Output of a DFT surrogate for known or invented materials (not calculations).

| compound | symmetry | theory | atomization energy per atom [eV per atom] |
|---|---|---|---|
| ZrScIrCu | F-43m | ML-DFT-r2SCAN | 5.87 |